formula	symmetry	theory	lowest principal unscreened plasma frequency [eV]
tetragonal MgScIn₂	P4/mmm, tetragonal	ML-r²SCAN	4.66
tetragonal Sc₂Bi₅BeB₂	P4/mbm, tetragonal	ML-r²SCAN	1.99
triclinic Ge₃₂PSe₃₁	P1̄, triclinic	ML-r²SCAN	1.01
monoclinic Sc₆AlAs₂Fe₃	C2/m, monoclinic	ML-r²SCAN	1.52
tetragonal HfTiCu	P4/mmm, tetragonal	ML-r²SCAN	2.54
tetragonal La₂Rb₂Bi₂P	I4/mmm, tetragonal	ML-r2SCAN+rVV10	0.99
tetragonal Ca₂Zn₄SnSi₃	P4mm, tetragonal	ML-r²SCAN	2.01
orthorhombic Ba₃CaMg	Cmcm, orthorhombic	ML-r²SCAN	1.51
triclinic Nb₄Pt₅Mn	P1̄, triclinic	ML-r²SCAN	3.04
tetragonal LaCd₃Ag₂	P4/mmm, tetragonal	ML-r²SCAN	3.77
Sr2MgPt4Te3	P-4m2	ML-r²SCAN	3.09
orthorhombic YRu₂SiC	Cmcm, orthorhombic	ML-r²SCAN	2.91
tetragonal Cr₄Al₃	I4/mmm, tetragonal	ML-r²SCAN	1.12
MoNi2Ag	I-4m2	ML-r²SCAN	3.64
Ti6MoCo5	P4/mmm	ML-r²SCAN	3.37
orthorhombic La₃Sc₉Ge₂₀	Fddd, orthorhombic	ML-r²SCAN	1.96
orthorhombic Sc₃Rh₂Zn₂Si₄	Immm, orthorhombic	ML-r²SCAN	2.62
tetragonal Hf₂NbAl	P4/mmm, tetragonal	ML-r²SCAN	3.52
monoclinic La₄Br₅H	C2/m, monoclinic	ML-r2SCAN+rVV10	0.79
orthorhombic W₂AuIr₅	Amm2, orthorhombic	ML-r²SCAN	2.97
monoclinic FeNiGe	P2₁/m, monoclinic	ML-r²SCAN	2.77
Ba2Ca4NiPt3	P-3m1	ML-r²SCAN	2.13
hexagonal SrPd₃Si₂	P6/mmm, hexagonal	ML-r²SCAN	4.17
tetragonal Fe₄RhPd₄	I4/mmm, tetragonal	ML-r²SCAN	5.40